# Machine-learning estimates for real and hypothetical materials

crystal & space group & system & method & work function [eV] \\
\hline
LiIr4As12 & Im-3 & (110) surface & ML-r2SCAN+rVV10 & 4.81 \\